Surrogate-model predictions

We ran ML-r2SCAN+rVV10 on Tl$_3$ZnBr$_5$ (I4/mcm) and found that its effective mass of conduction electrons within the a–b plane is 0.71 m₀.
We ran ML-DFT-r2SCAN on GdLi (Pm$\bar{3}$m) and found that its Ranganathan–Ostoja-Starzewski anisotropy index is 2.09.